Task: estimate the ML-r²SCAN result for Ca2Ni4GeP3 (space group P-4m2).
Answer: ρλ figure of merit along the worst transport axis 17.0 ×10⁻¹⁶ Ω m²

Q: What does ML-r²SCAN+rVV10 give for Nb10Pt5S15I12Br8 (space group Pc)?
A: The estimated direct band gap is 0.61 eV.